ML estimates (not first-principles results)

crystal, space group, system, method, remark, result
amorphous Si78Ta22 oxynitride with 32% N, -, -, ML-DFT-r2SCAN, a learned potential made the glass, formation energy per atom (ΔE_f) -2.21 eV atom⁻¹
amorphous Si0.49Zr0.18Ti0.18Al0.15O1.93, -, -, ML-r2SCAN+rVV10, a learned potential made the glass, density 3.11 g cm⁻³
amorphous Ta87Ga13 oxide, -, -, ML-DFT-r2SCAN, a learned potential made the glass, ε_s 17.1
monoclinic Ca2CoPt4Ge3 (0 0 1) surface, "Cm, no. 8", -, ML-DFT-r2SCAN, -, γ_surf 1.08 J m⁻²
amorphous In37Zn26Hf23Sn14 oxide, -, -, ML-r2SCAN+rVV10, a learned potential made the glass, density 7.25 g cm⁻³
hexagonal YW2 (10-12) surface, "P63/mmc, no. 194", -, ML-r2SCAN+rVV10, -, γ_surf 2.49 J m⁻²
Sr3CaO4, Cmmm, (201) surface, an ML model of the study of adsorption in HSE06 (starting from r2SCAN's structures), -, HSE06 ΔE_ads(H) 0.84 eV
trigonal Ge3N4, "P31c, no. 159", native germanium interstitial (Ge_i), ML-DFT-HSE06, further charges may be stable, (+1/0) donor level above the valence band 3.18 eV
rhombohedral PdTi15S32, "R3m, no. 160", -, ML-r2SCAN+rVV10, -, bulk modulus K 52 GPa
cubic GaP(100)/hexagonal Ti(10-10) stack, -, -, ML-r2SCAN+rVV10, this method failed a lab check, interface separation energy 4.07 J m⁻²
hexagonal ScTa(AsO4)2(SO4), "P63mc, no. 186", -, ML-DFT-r2SCAN, -, effective mass (holes) 5.0 m0
HfSiO4–OsBe interface, -, -, ML-DFT-r2SCAN, a learned potential made the glass; this method failed a lab check, effective work function 4.31 eV
SBr2O6, C2/c, interstitial O, ML-DFT-HSE06, further charges may be stable, (+1/0) donor level above the valence band 0.95 eV
trigonal Sr3Sc4Ag3BS6O6, "P3, no. 143", -, ML-DFT-r2SCAN, without LO-TO splitting, top zone-centre optical mode 1207 cm^-1
monoclinic SrCdIn, "C2/m, no. 12", -, ML-DFT-r2SCAN, -, bulk resistivity at room temperature 33.8 micro-ohm cm
rhombohedral TiThC2, "R-3m, no. 166", -, ML-r2SCAN+rVV10, -, bulk modulus K 188 GPa
monoclinic Cu2Ga2Te3S, "C2, no. 5", nitrogen dopant on a sulfur site (N_S), ML-DFT-HSE06, further charges may be stable, (0/−1) acceptor level above the valence band 0.03 eV
amorphous As51Ti49 oxide, -, -, ML-r2SCAN+rVV10, a learned potential made the glass, density 3.92 g cm⁻³
monoclinic NpSeO, "P21/c, no. 14", -, ML-r2SCAN+rVV10, -, bulk modulus K 102 GPa
triclinic CdSnGePbI8, "P-1, no. 2", -, ML-r2SCAN+rVV10, -, electron band mass 0.48 m0
rhombohedral Ag2Ca2MgSn2Te6, "R3m, no. 160", -, ML-DFT-r2SCAN, -, r2SCAN-calculated ε_inf 12.6
Re(0001) in contact with BeO(11−20), -, -, ML-r2SCAN+rVV10 with HSE06 band edges, -, electron Schottky barrier 5.18 eV
monoclinic Y2SiO5, "C2/c, no. 15", native yttrium interstitial (Y_i), ML-r2SCAN with HSE06 band edges, further charges may be stable, (0/−1) acceptor level above the valence band 5.96 eV
TlCr4Te8, P4mm, -, ML-r2SCAN+rVV10, -, elastic shear modulus 13.5 GPa
triclinic Lu2ScSe3Cl3O9, "P1, no. 1", -, ML-DFT-HSE06, -, high-frequency dielectric constant 3.05
HfRh on ZnS(110), -, -, ML-r2SCAN with HSE06 band edges, this method failed a lab check, electron Schottky barrier 1.08 eV
amorphous Ta61Ti23Sc16 oxide, -, -, ML-DFT-r2SCAN, a learned potential made the glass, ε_s 20.8
TiGe2, P6222, "neutral Ti vacancy, Ti-rich", ML-DFT-r2SCAN, -, E_form 3.20 eV
tetragonal La2Zn9Si, "P4/mmm, no. 123", -, ML-DFT-r2SCAN, -, formation energy -0.28 eV atom⁻¹
Ti2Sn3Bi5, Cmmm, -, ML-DFT-r2SCAN, -, formation energy -0.04 eV atom⁻¹
BiGa2OF7, Imm2, -, ML-DFT-r2SCAN, -, estimated band gap E_g 5.01 eV
tetragonal Hf2Ni, "I4/mcm, no. 140", "neutral nickel-site vacancy (V_Ni), Ni-rich", ML-DFT-r2SCAN, -, E_form 2.10 eV